Estimated by a model fitted to DFT

Calculations on the C-C pair (C_O–Cᵢ) in alpha-quartz SiO₂ (space group P3₂21) with ML-HSE (remark: shallow levels aren't counted) yield a trap depth Ec − Et (+2/+1) of 6.06 eV. Calculations on the Si-O pair (Si_O–Oᵢ) in ferroelectric orthorhombic HfO₂ with ML-predicted HSE (remark: shallow levels aren't counted) yield a trap depth Ec − Et (0/-2) of 2.43 eV.